rhombohedral LiSbTe₂ (R-3m) was studied in ML-r2SCAN+rVV10, where its shear elastic modulus equals 22.6 GPa.
Within ML-r2SCAN, ScPt on diamond(111) is found to have an interfacial energy per unit area (γ_int) of 2.81 J/m2.
Within ML-r2SCAN with HSE06 band edges, CuS on SiGe(110) (remark: this method failed a lab check) is found to have an electron Schottky barrier of 0.58 eV.
Within ML-r2SCAN, a (310) slab of monoclinic PdTi₅Si₁₂O₃₆ (C2) is found to have an E_surf of 1.17 J/m2.
Within ML-HSE06, the Zn_Ag defect in tetragonal AgZn₃InSe₅ (I-4) (remark: further charges may be stable) is found to have an E(+1/0) - E_VBM of 1.61 eV.
the ZrVSi/Si(111) interface was studied in ML-r2SCAN with HSE06 band edges (remark: this method failed a lab check), where its electron Schottky barrier equals 0.35 eV.
Ca(OH)Cl (P63mc) was studied in ML-r2SCAN, where its shear elastic modulus equals 20.7 GPa.
Interstitial O in Li2Pt6O13 (C2/m) was studied in ML-HSE06 (remark: further charges may be stable), where its E(+1/0) - E_VBM equals 0.53 eV.
Sr(N3)I (P21/m) was studied in ML-r2SCAN, where its shear elastic modulus equals 16.2 GPa.
Within ML-r2SCAN+rVV10, triclinic YSc₂Al₃₃N₃₆ (P-1) is found to have a bulk modulus K of 202 GPa.
Within ML-r2SCAN+rVV10 with HSE06 band edges, Pnma ZrPtGe(001) on R-3m Bi2Se3(0001) (remark: this method failed a lab check) is found to have an electron Schottky barrier of -0.74 eV.
Within ML-HSE06 + SOC, the junction between Al₀.₆₈₇₅Ga₀.₃₁₂₅As₀.₆₈₇₅P₀.₃₁₂₅ and ZnS₀.₆₂₅Se₀.₁₈₇₅Te₀.₁₈₇₅, pseudomorphic on In₀.₅Ga₀.₅P(001) (remark: this method failed a lab check) is found to have a CBO (ZnS₀.₆₂₅Se₀.₁₈₇₅Te₀.₁₈₇₅ relative to Al₀.₆₈₇₅Ga₀.₃₁₂₅As₀.₆₈₇₅P₀.₃₁₂₅) of -0.03 eV.
cubic NbCo₄Ga (F-43m) was studied in ML-r2SCAN, where its predicted band gap equals 0.00 eV.
The V_S⁰ defect in monoclinic CuScSnS₃ (P2₁/m) (S-rich limit) was studied in ML-r2SCANh, where its defect formation enthalpy ΔHf equals 2.79 eV.
Y2AgCuO4 (C2/m) was studied in ML-r2SCAN, where its effective mass of electrons equals 0.85 m_e.
Within ML-r2SCAN, quasi-harmonic to first order, monoclinic Al₁₂Cr₂Ge₆O₃₃ (C2/c) is found to have a direction-averaged linear expansion coefficient αL(300 K) computed with the r2SCAN functional of 4.1 10⁻⁶/K.
Pm-3m Sr3BiN(100) on C2/c BiVO4(010) was studied in ML-r2SCAN+rVV10 (remark: this method failed a lab check), where its interfacial work of separation equals 1.65 J/m2.
Within ML-r2SCAN+rVV10 with HSE06 band edges, Ba₂SnO₄(001)/AgGaTe₂(101) is found to have a VBO (Ba₂SnO₄ relative to AgGaTe₂) of -1.55 eV.
trigonal Mo₂Ru (P-3m1) was studied in ML-r2SCAN+rVV10, where its predicted band gap equals 0.00 eV.
Within ML-r2SCAN, amorphous W₆₉Ti₂₅Al₆ (remark: a learned potential made the glass) is found to have a ΔEf of 0.26 eV atom⁻¹.
rhombohedral Mo₄GaPtC₂ (R-3m) was studied in ML-r2SCAN, quasi-harmonic to first order, where its direction-averaged linear expansion coefficient αL(300 K) computed with the r2SCAN functional equals 7.6 10⁻⁶/K.
Within an ML model of a dielectric-dependent hybrid + SOC, the junction between KTaO₃ and BaSnO₃, pseudomorphic on LaScO₃(001) (remark: this method failed a lab check) is found to have a VBO (KTaO₃ relative to BaSnO₃) of 0.42 eV.
A (111) slab of tetragonal La₂CoPdC (P4/mmm) was studied in an ML model of the study of adsorption in HSE06 (starting from r2SCAN's structures), where its adsorption energy E_ads of S at the HSE06 level equals -2.91 eV.
orthorhombic HfPF (Pmn2₁) was studied in ML-r2SCAN and r2SCAN+rVV10, where its electronic contribution to the dielectric constant equals 10.1.